Machine-learning estimates, not calculations

## wurtzite GaN, C at an interstitial site in the first coordination shell of substitutional C on the N site
ML-predicted HSE06 results
remark: shallow levels aren't counted
position of the +2/+1 level above the VBM: 0.1 eV

## 3C-SiC, Bi on the C site paired with a C vacancy [+1]
estimated r2SCAN results
migration barrier: 6.83 eV

## tetragonal rutile SnO2, Cu interstitial paired with K on the Sn sublattice at nearest-neighbour distance
ML-estimated HSE06 results
binding energy, neutral complex from neutral partners: 5.08 eV

## α-Al2O3, complex of substitutional Sn on the Al sublattice and a missing Al atom
ML-HSE06 results
energy lowering upon pairing, Sn_Al(-1) + v_Al(-3) → Sn_Al–v_Al(-4): -0.5 eV

## InGaZnO4, As_i in charge state +1, ordered crystalline
surrogate HSE06 results
migration barrier: 0.79 eV

## monoclinic HfO2, Mo on Hf's site next to interstitial Cu
ML-predicted HSE06 results
remark: shallow levels aren't counted
position of the -2/-3 level above the VBM: 5.58 eV

## beta-Si3N4, complex of one Y atom in place of a host Si atom and the C-on-Si substitution at nearest-neighbour separation
estimated HSE06 results
pair binding energy at total charge -2: 0.77 eV

## β-Ga2O3, nearest-neighbour pair of Ge substituting for Ga and an interstitial K atom
ML-predicted HSE06 results
remark: shallow levels aren't counted
+2/0 level relative to the VBM: 4.09 eV

## bixbyite In2O3, Ge on the In site next to Li replacing an In atom
surrogate HSE06 results
binding energy (positive if they attract) (Ge_In(+1) + Li_In(-2) → Ge_In–Li_In(-1)): 0.93 eV

## zinc-blende SiGe (space group F-43m), 1NN complex of the Co_i defect with S on the Ge sublattice, an ordered alloy
ML-HSE06 results
charge-conserving binding energy for S_Ge(+1) + Co_i(+1) → S_Ge–Co_i(+2): 0.02 eV

## wurtzite BeO, nearest-neighbor pair of a Be interstitial and substitutional Br on the O sublattice
estimated HSE06 results
binding energy (positive if they attract) (Br_O(-1) + Be_i(0) → Br_O–Be_i(-1)): 2.41 eV

## cubic BN, Cd on B's site next to interstitial Fe
ML-HSE06 results
binding energy in the neutral charge state: 4.39 eV

## hexagonal La2O3, interstitial Mn and Nb at a site normally held by La on neighbouring sites
estimated HSE06 results
remark: shallow levels aren't counted
+1/0 transition level relative to the CBM (downward): 1.4 eV

## quartz-type GeO2, complex of Sr at a site normally held by Ge and the Hf_Ge substitutional defect at nearest-neighbour separation
surrogate HSE06 results
neutral complex dissociation energy: 0.91 eV

## HfSiO4 (space group I41/amd), Y on Si's site next to a vacancy of Si
ML-predicted HSE06 results
energy released by the reaction Y_Si(+1) + v_Si(0) → Y_Si–v_Si(+1): 2.24 eV

## AlAs (space group F-43m), phosphorus migration by the interstitial mechanism, zinc-blende, charge +1
ML-estimated HSE06 results
diffusion barrier: 0.87 eV